A fitted model's guesses for possibly hypothetical materials (not first-principles results)

Q: What does ML-r2SCAN meta-GGA give for BaSi2O5 (space group No. 64)?
A: The mean linear thermal expansion at 300 K is 10.6 ppm/K.

Task: estimate the ML-r2SCAN meta-GGA result for Rh2Ca3C (space group No. 15).
Answer: bulk modulus 63 GPa

Q: What does ML-r2SCAN meta-GGA give for SrRhP2O8 (space group No. 12)?
A: The plasma frequency is 0.94 eV.

Q: What does ML-GW (G0W0 from r²SCAN) give for Ti2Tb6Ba3O16 (space group No. 12) (remark: 4f levels left out)?
A: The predicted band gap is 5.10 eV.

Q: What does ML-r²SCAN+rVV10 give for the (0 1 0) Ca2GeS4 surface (space group No. 40)?
A: The ionization potential is 5.38 eV.

Task: estimate the ML-r²SCAN+rVV10 result for H2MgI2F2 (space group I4/mmm).
Answer: mean electron effective mass 0.42 electron masses

Q: What does ML-r²SCAN, quasi-harmonic to first order give for Ti4BiS8 (space group No. 5)?
A: The mean linear thermal expansion at 300 K by r2SCAN is 12.8 10⁻⁶/K.

Q: What does ML-r2SCAN meta-GGA give for Ta8Hf35La3Si5Sb21N2 (space group No. 164)?
A: The formation energy is -0.72 eV per atom.

Task: estimate the ML-DD-RSH-CAM result for K on Sr's site in K2SrAs4O12 (space group I-4) (remark: further charges may be stable).
Answer: transition level above valence band (0/-1) 2.96 eV

Q: What does ML-r²SCAN+rVV10 give for Pd4AgPt3La2 (space group No. 115)?
A: The plasma frequency is 3.23 eV.

Task: estimate the ML-r²SCAN+rVV10 with HSE06 band edges result for NaHoS2(0001) (R-3m) deposited on Y2O3(110) (Ia-3) (remark: 4f levels left out).
Answer: valence offset (film less substrate) 1.21 eV

Q: What does ML-HSE06 hybrid DFT give for CaHoCuO3Cl (space group C2/c)?
A: The electronic permittivity is 3.81.

Task: estimate the ML-r2SCAN meta-GGA result for Ba6MgSnB6O18 (space group No. 148).
Answer: shear modulus 41.0 GPa

Q: What does ML-r²SCAN and r²SCAN+rVV10 give for PbU2Li4CsCl15 (space group No. 62)?
A: The static dielectric constant is 10.3.

Q: What does ML-HSE06 hybrid DFT give for the (1 1 1) IrCaKH6 surface (space group No. 216) (from the bulk band edges)?
A: The ionization potential is 5.36 eV.

Task: estimate the ML-r²SCAN+rVV10 with HSE06 band edges result for monolayer PdS2 on Mo(111) (remark: this method failed a lab check).
Answer: electron barrier 1.27 eV

Task: estimate the ML-r²SCAN+rVV10 result for the C(111) (Fd-3m)/Nd2O3(0001) (P-3m1) interface (remark: this method failed a lab check).
Answer: work of separation 2.66 J/m²

Task: estimate the ML-r2SCAN meta-GGA result for amorphous Al2O3-SiO2-Ta2O5 (molar ratio 33.3:48.5:18.2) (remark: a learned potential made the glass).
Answer: formation energy -2.99 eV/atom

Task: estimate the ML-r²SCAN+rVV10 with HSE06 band edges result for TeO2(110) (P41212) deposited on ZrO2(110) (Fm-3m), coincidence cell 2.
Answer: valence offset (film less substrate) 0.59 eV

Q: What does ML-DFT (PBEsol) give for Au2AgSc2 (space group No. 127)?
A: The resistivity at 300 K is 37.1 μΩ cm.

Task: estimate the ML-r²SCAN+U result for the (0 0 1) Ni3O7 surface (space group No. 15).
Answer: surface energy 0.55 J/m²

Task: estimate the ML-r2SCAN meta-GGA result for the (1 1 0) Sc6Ba5O14 surface (space group No. 36).
Answer: surface energy 0.90 J/m²

Task: estimate the ML-r²SCAN+rVV10 result for the Rh(110)/1L BiOCl junction.
Answer: unrelaxed work of separation 0.87 J/m²

Task: estimate the ML-r2SCAN meta-GGA result for amorphous As60Mg40 oxide (remark: a learned potential made the glass).
Answer: formation energy -2.29 eV/atom

Q: What does ML-HSE06 hybrid DFT give for antisite Sc on the S sublattice (Sc_S) in InScSeS (space group No. 160) (remark: further charges may be stable)?
A: The transition level above valence band (0/-1) is 0.41 eV.

Q: What does ML-r²SCAN with HSE06's shift give for amorphous Hf15Se85 (remark: a learned potential made the glass; this method failed a lab check)?
A: The predicted Tauc gap is 1.51 eV.

Q: What does ML-r²SCAN+rVV10 give for podlesnoite (BaCa2C2O6F2)?
A: The mean electron effective mass is 1.57 electron masses.

Task: estimate the ML-r²SCAN with HSE06 band edges result for a film of AuCu on Cd2SeTe(110) (remark: this method failed a lab check).
Answer: electron barrier 0.05 eV

Task: estimate the ML-r²SCAN+rVV10 result for the (150) surface of SrPt (space group Cmcm).
Answer: work function 3.02 eV

Q: What does ML-r²SCAN+rVV10 give for KLiUTe3 (space group Cmcm)?
A: The hole mass is 3.21 m_e.

Q: What does ML-r²SCAN+rVV10 with HSE06 band edges give for SrO(100) (Fm-3m) deposited on Nb2O5(111) (C2/c)?
A: The valence offset (film less substrate) is 1.45 eV.

Task: estimate the ML-r²SCAN+rVV10 result for ZnGe4P2 (space group P4/nbm).
Answer: predicted band gap 0.00 eV